Estimated by a model fitted to DFT

Formula, Method, Remark, Separation work [J m-2]
α-Th(100)/hexagonal NbN(10-11) interface, ML-predicted r2SCAN+rVV10, -, 2.97
orthorhombic CaAg(010)/tetragonal MgH2(101) interface, ML-predicted r2SCAN+rVV10, this method failed a lab check: work of separation, 0.88